Machine-learning estimates, not calculations

Formula  Theory  Remark  W_sep [J/m2]
Pnma Co2Si(101) on Fm-3m Th(100)  surrogate r²SCAN+rVV10  -  4
Ru (0001)/1T'-MoTe2 (001)  surrogate r²SCAN+rVV10  -  1.84
Ru (10-10)/WS2 (0001)  surrogate r²SCAN+rVV10  this method failed a lab check: work of separation  1.57
RuAl2 (001)/CaGa2As2 (10-14)  surrogate r²SCAN+rVV10  -  1.45
VP (10-10)/YZn (100)  surrogate r²SCAN+rVV10  -  2.87
Hf5Si3 (0001)/BaF2 (111)  surrogate r²SCAN+rVV10  this method failed a lab check: work of separation  1.56
Y2BiO2 (103)/Nb3Si (100)  surrogate r²SCAN+rVV10  -  1.94
BaPd (010)/MnF2 (100)  surrogate r²SCAN+rVV10  this method failed a lab check: work of separation  1.23
AgInTe2 (110)/Na3OCl (110)  surrogate r²SCAN+rVV10  -  0.83
monoclinic MoO2 (010)/TiSb2 (110)  surrogate r²SCAN+rVV10  -  2.27
Re(0001) on ReB2(10−10) (rhenium diboride structure)  surrogate r²SCAN+rVV10  this method has passed no lab check, and failed one on pairs that react  5.24
Sr(111) on Mo-ended MoB2(0001) (rhombohedral MoB2 structure)  surrogate r²SCAN+rVV10  this method has passed no lab check, and failed one on pairs that react  2.06
SrMg (111)/Pt2B (0001)  surrogate r²SCAN+rVV10  -  3.2
Si2N2O (010) with a Zr (0001) overlayer  surrogate r²SCAN+rVV10  this method failed its lab check  3.14
Fm-3m Ni(111) on I4/mmm Ca4Bi2O(001)  surrogate r²SCAN+rVV10  this method failed a lab check: work of separation  1.65
Hf3Ge2 (100)/Ge (100)  surrogate r²SCAN+rVV10  this method failed a lab check: work of separation  2.52